Crystal; Functional; Remark; Work of separation [J m-2]
Im-3m Li(100) on I-42d AgGaS2(101); ML-r2SCAN+rVV10; this method failed a lab check; 1.87
Au(100) (Fm3̄m)/YSe(100) (Fm3̄m); ML-r2SCAN+rVV10; this method failed a lab check; 2.07
Co₂B(110) (I4/mcm)/TaN(100) (Fm3̄m); ML-r2SCAN+rVV10; this method failed a lab check; 3.61
Cs(100) (Im3̄m)/Nd₂S₃(100) (Pnma); ML-r2SCAN+rVV10; this method failed a lab check; 0.67
InP(110) (F4̄3m)/CuInS₂(101) (I4̄2d); ML-r2SCAN+rVV10; this method failed a lab check; 0.91
TaC(100) (Fm3̄m)/InGaN₂(010) (Pmc2₁) [wurtzite (10-10)]; ML-r2SCAN+rVV10; this method failed a lab check; 1.87
Ca₅P₃O₁₂F(112̄0) (P6₃/m)/B₆As(0001) (R3̄m); ML-r2SCAN+rVV10; this method failed a lab check; 1.21
Fm-3m Na2Te(110) on P-4m2 InGaP2(112) [zincblende (110)]; ML-r2SCAN+rVV10; this method failed a lab check; 0.53
I-42d CuAlS2(110) on I-42m Cu2CdGeTe4(001); ML-r2SCAN+rVV10; this method failed a lab check; 0.36
Bi₂In₄S₉(001) (P2₁/m)/HfS₃(001) (P2₁/m); ML-r2SCAN+rVV10; this method failed a lab check; 0.25
R-3m LiCoO2(0001) on Pm-3m MgPd(110), fit 4; ML-r2SCAN+rVV10; this method failed a lab check; 0.96
ZnV₂O₆(001) (C2/m)/SiGe(110) (F4̄3m); ML-r2SCAN+rVV10; this method failed a lab check; 0.97
Cu₂GeTe₃(010) (Imm2)/InGaSb₂(100) (P4̄m2) [zincblende (110)]; ML-r2SCAN+rVV10; this method failed a lab check; 0.76
BaPd(010) (Cmcm)/HfN(100) (Fm3̄m); ML-r2SCAN+rVV10; this method failed a lab check; 0.87
MoO₃(100) (Pnma)/Ta₃N₅(001) (Cmcm); ML-r2SCAN+rVV10; this method failed a lab check; 0.74
Ca₃AsN(110) (Pnma)/HfSe₂(0001) (P3̄m1); ML-r2SCAN+rVV10; this method failed a lab check; 0.75
Ag₂BaGeS₄(110) (I4̄2m)/ZnGa₂O₄(100) (Fd3̄m); ML-r2SCAN+rVV10; this method failed a lab check; 1.36
RuGe(110) (P2₁3)/SrZrO₃(110) (Pm3̄m); ML-r2SCAN+rVV10; this method failed a lab check; 1.50
Li(110) (Im3̄m)/S(101̄0) (P3₁21); ML-r2SCAN+rVV10; this method failed a lab check; 2.71
NaCl(100) (Fm3̄m)/As₂Te₃(001) (C2/m); ML-r2SCAN+rVV10; this method failed a lab check; 0.19
Im-3m Fe(110) on P-3m1 SrMg2Bi2(0001); ML-r2SCAN+rVV10; this method failed a lab check; 1.80
Os(101̄1) (P6₃/mmc)/ZrGeTe₄(010) (Cmc2₁); ML-r2SCAN+rVV10; this method failed a lab check; 1.89
Fm-3m NiSi2(110) on P4/nmm PbClF(001); ML-r2SCAN+rVV10; this method failed a lab check; 0.30
Ta₂N(101̄0) (P3̄1m)/AlAsO₄(0001) (P3₁21); ML-r2SCAN+rVV10; this method failed a lab check; 3.28
Pm-3m ScPt3(110) on P42/mnm ZnSb2O6(101); ML-r2SCAN+rVV10; this method failed a lab check; 2.38
CaAl₄O₇(110) (C2/c)/Y₆WO₁₂(112̄0) (R3̄); ML-r2SCAN+rVV10; this method failed a lab check; 2.31
SnO₂(100) (P4₂/mnm)/NaMgF₃(001) (Pnma); ML-r2SCAN+rVV10; this method failed a lab check; 1.82
AlSb(110) (F4̄3m)/TiGe₂(111) (Fddd); ML-r2SCAN+rVV10; this method failed a lab check; 1.05
R-3m NaN3(01-12) on Fm-3m BaSe(100); ML-r2SCAN+rVV10; this method failed a lab check; 0.33
Fm-3m PbS(100) on P4/nmm Bi2OS2(001); ML-r2SCAN+rVV10; this method failed a lab check; 0.57
Fm-3m CaO(100) on P-3m1 Er2O2Se(0001); ML-r2SCAN+rVV10; this method failed a lab check; 0.90
RhTe(101̄0) (P6₃/mmc)/NaInSe₂(011̄2) (R3̄m); ML-r2SCAN+rVV10; this method failed a lab check; 0.35